Estimates, from a fitted model

Each compound, then its ML-estimated band-gap energy [eV]
Br₆Cl₃Ho₂Mg₆N₃ is 3.79
In₂Se₄Te is 1.58
LiGa0.41In0.59Te2 is 1.80
Al2SiCaS6 is 3.88
N₂SnSr is 1.83
InYbV₁.₉P₀.₁O₈ is 3.30
CsBi4S6 is 1.00
S₆Sm₂SnTl₂ is 1.92